{"formula": "SrNiF₆ (112̄0) [R3̄m]/Ge (110) [Fd3̄m]", "xc": "ML-r2SCAN+rVV10 with HSE06 band edges", "valence offset (film less substrate) [eV]": -3.47}
{"formula": "K₂SiF₆ (110) [Fm3̄m]/SnO₂ (110) [P4₂/mnm]", "xc": "ML-r2SCAN+rVV10 with HSE06 band edges", "valence offset (film less substrate) [eV]": -2.59}
{"formula": "CaCO₃ (0001) [R3̄c]/LaVO₄ (001) [P2₁/c]", "xc": "ML-r2SCAN+rVV10 with HSE06 band edges", "valence offset (film less substrate) [eV]": 0.80}
{"formula": "CsF (100) [Fm3̄m]/AlBN₂ (100) [Pmc2₁] [wurtzite (11-20)], fit 2", "xc": "ML-r2SCAN+rVV10 with HSE06 band edges", "valence offset (film less substrate) [eV]": -3.89}
{"formula": "SrF₂ (111) [Fm3̄m]/GdTaO₄ (001) [P2/c], fit 3", "xc": "ML-r2SCAN+rVV10 with HSE06 band edges", "remark": "4f levels left out", "valence offset (film less substrate) [eV]": -2.22}
{"formula": "PtO₂ (010) [Pnnm]/ZnO (101̄0) [P6₃mc]", "xc": "ML-r2SCAN+rVV10 with HSE06 band edges", "valence offset (film less substrate) [eV]": 0.27}
{"formula": "NiWO₄ (120) [P2/c]/C (100) [Fd3̄m], fit 4", "xc": "ML-r2SCAN+rVV10 with HSE06 band edges", "valence offset (film less substrate) [eV]": -1.58}
{"formula": "ZnAs (001) [Pbca]/Ba₂CaWO₆ (101) [I4/m]", "xc": "ML-r2SCAN+rVV10 with HSE06 band edges", "valence offset (film less substrate) [eV]": 2.40}